# Surrogate-model predictions for possibly hypothetical materials (not first-principles results)

ML-HSE06 + SOC predicts that In0.0625Al0.9375Sb/AlSb on GaAs(001) has an estimated E_g(AlSb) of 0.73 eV.